Machine-learning estimates, not calculations

Formula & Theory & Remark & Work of separation [J/m²] \\
\hline
face-centered cubic Ag (100)/tetragonal Hf₃Si₂ (110) stack & ML-predicted r²SCAN+rVV10 & - & 3.15 \\
monoclinic NbAs₂ (201̄)/1T-PtTe₂ (0001) stack & ML-predicted r²SCAN+rVV10 & - & 0.73 \\
tetragonal NbP (001)/tetragonal TiAlN₂ (001) [rock salt (100)] stack & ML-predicted r²SCAN+rVV10 & - & 3.04 \\
hexagonal Hf (0001)/cubic Ge (110) stack & ML-predicted r²SCAN+rVV10 & this method failed a lab check: work of separation & 3.32 \\
Mg(0001) on B-ended W2B(001) (CuAl2 structure) & ML-predicted r²SCAN+rVV10 & this method has passed no lab check, and failed one on pairs that react & 2.4 \\
Fm-3m Fe3Si(110) on P63/mmc Hf(0001) & ML-predicted r²SCAN+rVV10 & - & 4.14 \\
cubic Co₂MnSi (111)/cubic HoTl (111) stack & ML-predicted r²SCAN+rVV10 & - & 3.41 \\
trigonal Ni₂In₃ (011̄1)/trigonal Ta₂C (011̄1) stack & ML-predicted r²SCAN+rVV10 & - & 2.77 \\
trigonal CaO₂H₂ (0001)/zircon-type YVO₄ (100) stack & ML-predicted r²SCAN+rVV10 & - & 0.42 \\
zinc-blende AgI (110)/orthorhombic LaInO₃ (100) stack & ML-predicted r²SCAN+rVV10 & - & 0.5 \\
hexagonal ScB₂ (0001)/hexagonal AlN (0001)A stack & ML-predicted r²SCAN+rVV10 & this method failed a lab check: work of separation & 4.29 \\
P6/mmm YCo5(0001) on P6/mmm ThNi2(0001) & ML-predicted r²SCAN+rVV10 & - & 4.06 \\
P-421m BaSe3(100) on Pm-3m K3OI(110) & ML-predicted r²SCAN+rVV10 & - & 0.39 \\
cubic MgAg (111)/hexagonal Ru (101̄1) stack & ML-predicted r²SCAN+rVV10 & - & 3.05 \\
rhombohedral As (0001)/hexagonal Hf (101̄1) stack & ML-predicted r²SCAN+rVV10 & - & 2.63 \\
Pb(111) on TiC(110) (rock salt structure) & ML-predicted r²SCAN+rVV10 & this method has passed no lab check, and failed one on pairs that react & 2.02 \\
P21/m NbSe3(001) on P4/mbm Ta3B2(100) & ML-predicted r²SCAN+rVV10 & - & 2.89 \\
tetragonal Ba₂Nb₅O₉ (001)/D8m V₅Si₃ (100) stack & ML-predicted r²SCAN+rVV10 & - & 2.48 \\
orthorhombic CoB (001)/Co2Si-type Ni₂Ge (001) stack & ML-predicted r²SCAN+rVV10 & - & 4.43 \\
tetragonal NbAs (101)/orthorhombic WTe₂ (001) stack & ML-predicted r²SCAN+rVV10 & - & 0.84 \\
trigonal ZrSe₂ (0001)/tetragonal SrTiN₂ (001) stack & ML-predicted r²SCAN+rVV10 & - & 0.71 \\
Fddd TiSi2(001) on R-3 BaSnF6(11-20) & ML-predicted r²SCAN+rVV10 & this method failed a lab check: work of separation & 0.69 \\
hexagonal WS₂ (0001)/corundum-type Cr₂O₃ (011̄2) stack & ML-predicted r²SCAN+rVV10 & - & 0.43 \\
hexagonal Ti₃Se₄ (101̄0)/orthorhombic PbO (100) stack & ML-predicted r²SCAN+rVV10 & this method failed a lab check: work of separation & 0.79 \\
cubic Nb₃Al₂C (100)/ζ-Fe2N-type W₂C (111) stack & ML-predicted r²SCAN+rVV10 & - & 5.25 \\
cubic SrO (100)/orthorhombic Gd₃NbO₇ (010) stack & ML-predicted r²SCAN+rVV10 & - & 0.92 \\
tetragonal BaNb₇O₉ (001)/orthorhombic TiGe₂ (010) stack & ML-predicted r²SCAN+rVV10 & - & 1.05 \\
C11b TaNi₂ (112)/orthorhombic SiSe₂ (110) stack & ML-predicted r²SCAN+rVV10 & this method failed a lab check: work of separation & 1.04 \\
cubic Ni₃Ge (111)/hexagonal LiPd (101̄0) stack & ML-predicted r²SCAN+rVV10 & - & 3.14 \\
Pt (111) on a C-ended Ti₃AlC (001) substrate & ML-predicted r²SCAN+rVV10 & this method has passed no lab check, and failed one on pairs that react & 4.73 \\
face-centered cubic Pt (100)/cubic CuCl (110) stack & ML-predicted r²SCAN+rVV10 & this method failed a lab check: work of separation & 1.57 \\
1T-PtTe₂ (0001)/tetragonal CdAs₂ (100) stack & ML-predicted r²SCAN+rVV10 & this method failed a lab check: work of separation & 0.5 \\